Surrogate-model predictions

According to estimated r2SCAN, interstitial B atoms carrying total charge -1 in rhombohedral LaAlO3 has a migration barrier of 1.64 eV.